Machine-learning estimates, not calculations

{"compound": "wurtzite BeO", "space_group": "P63mc", "system": "Ti on Be's site next to interstitial F", "method": "ML-predicted HSE06", "pair binding energy (Ti_Be⁺ + F_i⁻ ⇌ (Ti_Be–F_i)⁰, isolated defects minus complex) [eV]": 1.62}
{"compound": "zinc-blende gallium monoarsenide", "space_group": "F-43m", "system": "defect pair of Mg replacing Ga and antisite Ga on the As sublattice (Mg_Ga–Ga_As)", "method": "estimated HSE06", "pair binding energy (Ga_As⁺ + Mg_Ga⁻ + h⁺ ⇌ (Ga_As–Mg_Ga)⁺, isolated defects minus complex) [eV]": 0.84}